Calculated results with some random noise added

Formula; System; Method; Remark; E_bind for E_F at midgap (energy released on pairing) [eV]
corundum (aluminum(III) oxide); Si_Al-V_Al pair; approximate HSE06; "Si_Al–v_Al can rearrange into a lower defect; v_Al can rearrange into a lower defect"; 1.8